Rough figures, taken from calculations and perturbed at random

Strontium incorporated on the hafnium sublattice complexed with barium incorporated on the hafnium sublattice in baddeleyite-type HfO2 was studied in approximate HSE06, where its pairing energy (energy cost of separating the pair) for Ba_Hf (q = -2) + Sr_Hf (q = -2) → (Ba_Hf-Sr_Hf) (q = -4) equals -0.85 eV.
Within approximate HSE06, Bi on Si's site next to Ge on Si's site in diamond cubic Si [Fd-3m] is found to have a pairing energy (energy cost of separating the pair) for neutral pair from neutral constituents of 0.03 eV.
Nitrogen at a substitutional site complexed with carbon at a substitutional site in Ge-I was studied in approximate HSE06, where its pairing energy (energy cost of separating the pair) for neutral pair from neutral constituents equals 0.59 eV.
An aluminum vacancy defect complexed with magnesium incorporated on the aluminum sublattice in w-AlN was studied in approximate HSE06 (remark: Mg_Al–v_Al(-4) may not be converged; Mg_Al–v_Al can rearrange into a lower defect; v_Al can rearrange into a lower defect), where its pairing energy (energy cost of separating the pair) for Fermi level at the conduction band minimum equals -1.08 eV.